Machine-learning estimates, not calculations

HfS2(0001) [P-3m1]/RuGa2(001) [Fddd] interface by ML-estimated r2SCAN+rVV10 → interfacial work of separation 0.76 J/m^2
ZrTe2(0001) [P-3m1]/NbGa3(101) [I4/mmm] interface by ML-estimated r2SCAN+rVV10 → interfacial work of separation 0.97 J/m^2
Fm-3m PbTe(100) on R-3m NaTmS2(0001) by ML-estimated r2SCAN+rVV10 → interfacial work of separation 0.39 J/m^2
Tl(0001) on NaTaO3(010) (orthorhombic perovskite structure) by ML-estimated r2SCAN+rVV10 (remark: this method failed a lab check: a work of adhesion's change between two substrates) → interfacial work of separation 0.47 J/m^2
Mo3Te4(01-12) [R-3]/SiO2(001) [I-42d] interface by ML-estimated r2SCAN+rVV10 (remark: this method failed a lab check: work of separation) → interfacial work of separation 0.67 J/m^2
Al(110) [Fm-3m]/Nb6C5(11-1) [C2/m] interface by ML-estimated r2SCAN+rVV10 → interfacial work of separation 2.99 J/m^2
PdHg(101) [P4/mmm]/YSi2(103) [I41/amd] interface by ML-estimated r2SCAN+rVV10 → interfacial work of separation 2.09 J/m^2
I41/amd WB(001) on P-6m2 MoP(10-11) by ML-estimated r2SCAN+rVV10 → interfacial work of separation 3.94 J/m^2